Surrogate-model predictions for materials that may not exist:

Calculations on Ti8C2O3 (C2/m) with ML-r2SCAN, from the Fermi surface yield a mean intraband plasma frequency of 2.41 eV.
Calculations on SrCa4Mg (P4/mmm) with ML-r2SCAN yield a plasma frequency of 3.76 eV.
With ML-r2SCAN, we obtain for a-La-Y-O-N (cation ratio La:Y = 71:29, N/(N+O) = 0.3) (remark: a learned potential made the glass) a low-frequency dielectric constant of 26.0.
With ML-r2SCAN, we obtain for amorphous Zr66Hf34 oxynitride with 44% N (remark: a learned potential made the glass) a low-frequency dielectric constant of 27.8.
With ML-r2SCAN+rVV10 with HSE06 band edges, we obtain for substitutional Y on the Ba site in BaTe (Fm-3m) (in the growth that favours it most) (remark: further charges may be stable) a formation energy ΔEf with the Fermi level at the center of the bandgap of -0.60 eV.
With ML-r2SCAN+rVV10, we obtain for Ti2VTc2 (R-3m) a bulk modulus of 210 GPa.
Calculations on SrSeO3 (Cm) with ML-r2SCAN yield an optical dielectric constant of 3.09.
Calculations on ordered Cd0.5Zn0.5In2Se2S2 (P-4) with ML-r2SCAN yield a formation energy per atom of -0.76 eV atom⁻¹.
With ML-r2SCAN with HSE06's shift, we obtain for a-Al-Ta-O-N (cation ratio Al:Ta = 60:40, N/(N+O) = 0.19) (remark: a learned potential made the glass; this method failed a lab check) a predicted Tauc band gap of 4.06 eV.
With ML-r2SCAN with HSE06 band edges, we obtain for substitutional Si on the S site in Co2Ge3S3 (R-3) (remark: further charges may be stable) a (+/0) level relative to the valence band maximum of 0.07 eV.
With ML-HSE06, on the structure from r2SCAN, we obtain for Li6UO6 (R-3m) an optical dielectric constant of 3.00.
Calculations on BaSrYNbO6 (F-43m) with ML-r2SCAN (remark: without LO-TO splitting) yield a highest optical phonon frequency at Γ of 830 cm^-1.